Machine-learning estimates, not calculations

ferroelectric orthorhombic HfO2(110) covered by tetragonal CuInSe2(110) / surrogate r²SCAN+rVV10 / work of separation 0.81 J/m²
tetragonal TiAl3(101) covered by monoclinic Nb2Se3(10-1) / surrogate r²SCAN+rVV10 / work of separation 1.37 J/m²
monoclinic Ni3Sn4(100) covered by cubic LaB6(111) / surrogate r²SCAN+rVV10 / work of separation 2.03 J/m²
fcc Al(110) covered by cubic HfN(100) / surrogate r²SCAN+rVV10 / work of separation 1.73 J/m²
Pm-3m Ti3InN(100) on P42/mnm ZnF2(100) / surrogate r²SCAN+rVV10 (remark: this method failed a lab check: work of separation) / work of separation 1.71 J/m²
cubic Li3Sb(111) covered by orthorhombic NiGe(101) / surrogate r²SCAN+rVV10 (remark: this method failed a lab check: work of separation) / work of separation 1.54 J/m²
orthorhombic Ni3B(010) covered by bcc Mo(111) / surrogate r²SCAN+rVV10 / work of separation 5.26 J/m²
cubic ZnAl2O4(100) covered by tetragonal ZrSiS(001) / surrogate r²SCAN+rVV10 (remark: this method failed a lab check: work of separation) / work of separation 1.36 J/m²
Fm-3m Co2MnSn(100) on P63/mmc Ta2AlC(0001) / surrogate r²SCAN+rVV10 / work of separation 5.19 J/m²
β-WP2(021) covered by cubic HfN(100) / surrogate r²SCAN+rVV10 / work of separation 2.53 J/m²
cubic GaP(110) covered by fcc Rh(100) / surrogate r²SCAN+rVV10 (remark: this method failed a lab check: work of separation) / work of separation 3.7 J/m²
orthorhombic PtSi(101) covered by hexagonal Hf(10-10) / surrogate r²SCAN+rVV10 / work of separation 4.07 J/m²
tetragonal SnO2(101) covered by rhombohedral HgIn(11-20) / surrogate r²SCAN+rVV10 (remark: this method failed a lab check: work of separation) / work of separation 1.47 J/m²
cubic LaRu2(111) covered by orthorhombic Ti6Ge5(110) / surrogate r²SCAN+rVV10 / work of separation 3.11 J/m²
tetragonal HfO2(001) covered by tetragonal YB4(001) / surrogate r²SCAN+rVV10 (remark: this method failed a lab check: work of separation) / work of separation 2.08 J/m²
Fddd Ag2SO4(001) on P63/mmc LiO(10-10) / surrogate r²SCAN+rVV10 / work of separation 0.47 J/m²